Surrogate-model predictions

Task: estimate the ML-predicted HSE06 result for a nearest-neighbor pair of an extra, interstitial oxygen atom and substitutional zinc on the silicon sublattice in alpha-quartz SiO2 (remark: shallow levels aren't counted).
Answer: ε(0/-1) − E_V 2.07 eV

Task: estimate the ML-predicted HSE06 result for the first-neighbour pair formed by Ca at a site normally held by Ga and a single Cu atom replacing Ga in wurtzite GaN (remark: shallow levels aren't counted).
Answer: transition level above valence band (-2/-3) 2.38 eV

Q: What does ML-predicted HSE06 give for F replacing an O atom paired with Sr replacing a Sn atom in rutile SnO2 (remark: shallow levels aren't counted)?
A: The ε(0/-1) referenced to the valence band edge is 0.93 eV.

Task: estimate the ML-predicted HSE06 result for a Sb_Al substitution paired with a Cu_i interstitial in sapphire (Al2O3) (remark: shallow levels aren't counted).
Answer: +4/+3 thermodynamic level (from VBM) 1.81 eV

Q: What does surrogate HSE06 give for C at an O site next to N in place of one O atom in hafnon, HfSiO4 (remark: shallow levels aren't counted)?
A: The location of ε(+2/+1) above the valence band edge is 3.12 eV.

Q: What does ML-HSE06 give for Al on Zr's site next to Li on Si's site in ZrSiO4 (I41/amd) (remark: shallow levels aren't counted)?
A: The location of ε(-2/-3) above the valence band edge is 2.77 eV.

Task: estimate the surrogate HSE06 result for K at a site normally held by Si paired with a single B atom replacing C at nearest-neighbour distance in 4H-SiC (remark: shallow levels aren't counted).
Answer: -1/-2 ionization level above the VBM 1.69 eV

Q: What does ML-HSE06 give for the F interstitial paired with a single Nb atom replacing Hf at nearest-neighbour distance in monoclinic HfO2 (P21/c) (remark: shallow levels aren't counted)?
A: The +1/0 level relative to the VBM is 0.9 eV.

Task: estimate the ML-predicted HSE06 result for an extra N atom between lattice sites and the V_C defect side by side in cubic diamond (C) (remark: shallow levels aren't counted).
Answer: energy of the +2/+1 transition above the valence band top 0.23 eV

Q: What does surrogate HSE06 give for In on Ge's site next to Y on Ge's site in alpha-quartz GeO2 (P3121) (remark: shallow levels aren't counted)?
A: The ε(+1/0) − E_V is 1.31 eV.

Q: What does surrogate HSE06 give for a Mn interstitial paired with a S interstitial in bulk 2H-WS2 (remark: shallow levels aren't counted)?
A: The energy of the 0/-1 transition above the valence band top is 1.42 eV.

Q: What does estimated HSE06 give for In substituting for Ga with Cu at an interstitial site as its nearest neighbour in β-Ga2O3 (C2/m) (remark: shallow levels aren't counted)?
A: The thermodynamic +1/-1 level above the valence band is 4.05 eV.